Machine-learning estimates, not calculations

| crystal | theory | remark | work of separation (WoS) [J m⁻²] |
|---|---|---|---|
| P63/mmc Zn(0001) on Fm-3m NaH(100) | ML-r2SCAN+rVV10 | this method failed a lab check: work of separation | 0.53 |